Rough figures, taken from calculations and perturbed at random

approximate HSE06 predicts that Se at a site normally held by Si with Al on the Si sublattice as its nearest neighbour in diamond cubic Si (Fd-3m) has a defect-pair binding energy for Al_Si(-1) + Se_Si(+2) → Al_Si–Se_Si(+1) of 1.32 eV.
approximate HSE06 gives a nearest-neighbor pair of a W atom occupying a Hf site and a Si atom occupying a Hf site in HfZrO4 (Pc) (an ordered alloy) (remark: some electrons of Si_Hf–W_Hf(-6) may be the host's own; Si_Hf–W_Hf(-6) may not be converged; the host may rearrange around Si_Hf–W_Hf(-6); some electrons of Si_Hf(-2) may be the host's own; some electrons of W_Hf(-4) may be the host's own) an energy lowering upon pairing, Si_Hf(-2) + W_Hf(-4) → Si_Hf–W_Hf(-6) of -0.64 eV.
approximate HSE06 gives the H interstitial and a single H interstitial on neighbouring sites in zinc-blende GaAs a binding energy of the complex formed via H_i(-1) + H_i(+1) → H_i–H_i(0) of 2.26 eV.
approximate HSE06 predicts that the C_O substitutional defect with the Y-on-Zr substitution as its nearest neighbour in monoclinic ZrO2 (remark: the host may rearrange around C_O(+4)) has a binding energy of the complex formed via C_O(+4) + Y_Zr(-1) → C_O–Y_Zr(+3) of 1.25 eV.
approximate HSE06 predicts that an indium vacancy beside a C_P substitution in zinc-blende InP (remark: C_P–v_In(+3) can rearrange into a lower defect; C_P–v_In can rearrange into a lower defect; v_In(0) can rearrange into a lower defect; the host may rearrange around v_In(0); v_In can rearrange into a lower defect) has a binding energy at E_F = the valence band's top of 2.92 eV.
approximate HSE06 predicts that P on the Si sublattice next to F on the O sublattice in orthorhombic Si2N2O has a binding energy of the -2 complex of 1.47 eV.
approximate r2SCAN gives S_O with a neighbouring V_O with charge 0 in hafnon, HfSiO4 (remark: At the highest saddle the closed shell isn't the lowest electronic state) a hopping barrier for long-range diffusion (in all three dimensions) of 4.32 eV.
approximate HSE06 gives the nearest-neighbour pair of Mg occupying one Al site and Cu at an interstitial site in α-Al2O3 (remark: Mg_Al–Cu_i(+2) can rearrange into a lower defect; Mg_Al–Cu_i can rearrange into a lower defect) a (+2/+1) level measured from the valence band maximum of 1.05 eV.
approximate HSE06 predicts that Hf on In's site next to a vacancy of Ga in crystalline InGaZnO4, with Ga and Zn ordered in rows (remark: Hf_In–v_Ga(+2) can rearrange into a lower defect; the host may rearrange around Hf_In–v_Ga(+2); Hf_In–v_Ga can rearrange into a lower defect; the host may rearrange around v_Ga(0); v_Ga can rearrange into a lower defect) has a complex binding energy for total charge +2 of 0.42 eV.
approximate HSE06 predicts that a C atom occupying a Si site paired with a Ge_Si substitution in β-Si3N4 (P63/m) has a neutral complex dissociation energy of 0.12 eV.
approximate r2SCAN predicts that Cl atom at an interstitial site in charge state -1 in MgO (rock-salt) has a long-range migration barrier (in all three dimensions) of 1.29 eV.
approximate HSE06 gives an As_N substitution beside Al at a Ga site in wurtzite GaN (P63mc) a binding energy (positive if they attract) (Fermi level at the valence band's top) of -0.1 eV.
approximate HSE06 predicts that an extra, interstitial C atom next to a C_i interstitial in C (Fd-3m) has a 0/-1 thermodynamic level (from VBM) of 5.26 eV.
approximate HSE06 predicts that a V_Ge vacancy paired with a H_i interstitial in germanium has a (0/-1) level measured from the valence band maximum of 0.61 eV.
approximate HSE06 predicts that H migration by the interstitial mechanism in Y2O3 (Ia-3) (bixbyite, charge +1) has a long-range migration barrier (in all three dimensions) of 0.66 eV.
approximate HSE06 predicts that a C_O substitution paired with a H atom at an interstitial site in ferroelectric orthorhombic HfO2 (remark: the host may rearrange around C_O–H_i(+7); C_O–H_i(+7) may not be converged; the host may rearrange around C_O(+6); C_O(+6) may not be converged) has a binding energy when E_F lies at the host's own trapped hole's level of -1.54 eV.
approximate HSE06 gives a nearest-neighbor pair of magnesium at a silicon site and a chlorine atom occupying a carbon site in 4H-SiC (P63mc) an energy gain upon Cl_C(+1) + Mg_Si(-2) → Cl_C–Mg_Si(-1) of 2.62 eV.
approximate HSE06 gives Ti in place of one In atom beside Ga on the In site in bixbyite In2O3 a pair binding energy for a Fermi level at the host's own trapped hole's level of 0.22 eV.
approximate HSE06 gives Sr on La's site next to a vacancy of Al in rhombohedral LaAlO3 (remark: the host may rearrange around Sr_La–v_Al(+1); a lower state of Sr_La–v_Al(+1) may be missing; the host may rearrange around v_Al(+2); a lower state of v_Al(+2) may be missing) a fixed-charge binding energy (q = +1) of 1.12 eV.
approximate r2SCAN gives Ta on interstitial sites [+5] in TiO2 (anatase) (remark: In r2SCAN a form with the displaced host atom further from the guest, or the host further rearranged, lies up to 0.3 eV below the lowest compact form) an activation energy for migration (in all three dimensions) of 2.15 eV.
approximate r2SCAN predicts that Ta in interstitial configuration with charge +2 in La2O3 (P-3m1) (hexagonal, unpaired electrons: 3) has a migration barrier (within the (0 0 1) plane) of 2.49 eV.
approximate HSE06 predicts that the interstitial Na atom with charge +1 in Sc2O3 (Ia-3) (bixbyite) has an activation energy for migration (in all three dimensions) of 1.48 eV.
approximate HSE06 predicts that a nearest-neighbor pair of a missing Ga atom and F in place of one O atom in β-Ga2O3 (C2/m) (remark: the host may rearrange around v_Ga(-2); v_Ga can rearrange into a lower defect) has an energy gain upon F_O(+1) + v_Ga(-2) → F_O–v_Ga(-1) of 1.71 eV.
approximate r2SCAN gives interstitial Br atoms with charge -1 in SnO (P4/nmm) (tetragonal) (remark: The lowest form's or the saddle's largest moves, in the smaller cell and then in HSE06, add up to over 0.8 Å, so HSE06's value is less sure) a long-range migration barrier (within the (0 0 1) plane) of 0.5 eV.
approximate HSE06 gives a nearest-neighbor pair of O at a N site and C replacing a N atom in wurtzite AlN a fixed-charge binding energy (q = +2) of 0.17 eV.
approximate HSE06 predicts that a H_i interstitial beside a silver atom occupying a zinc site in zinc-blende ZnS has an energy released by the reaction Ag_Zn(-1) + H_i(-1) → Ag_Zn–H_i(-2) of -1.16 eV.
approximate r2SCAN predicts that interstitial Na atoms, q = +1 in BeO (wurtzite) has an energy barrier for diffusion (excluding formation) (within the (0 0 1) plane) of 0.44 eV.
approximate HSE06 predicts that a complex of C at a N site and a C_N substitution in zinc-blende BN has a binding energy (positive if they attract) (Fermi level at the conduction band's bottom) of -0.56 eV.
approximate r2SCAN gives the Mg_Ir-V_Ir pair in fcc Ir a rate-limiting migration barrier (in all three dimensions) of 2.45 eV.
approximate HSE06 predicts that the Cl_Te-P_Te complex in zinc-blende CdTe (remark: the host may rearrange around Cl_Te–P_Te(+2)) has a CBM-referenced depth of ε(+2/0) of 1.53 eV.
approximate HSE06 gives the K interstitial as a nearest neighbour of one Al atom in place of a host Si atom in alpha-quartz SiO2 (P3221) an energy lowering upon pairing, Al_Si(-1) + K_i(+1) → Al_Si–K_i(0) of 1.16 eV.
approximate HSE06 gives the Al-on-Sn substitution with Zn at a site normally held by Sn as its nearest neighbour in cassiterite (SnO2) (remark: the host may rearrange around Al_Sn–Zn_Sn(-1)) a transition level above valence band (-1/-2) of 1.52 eV.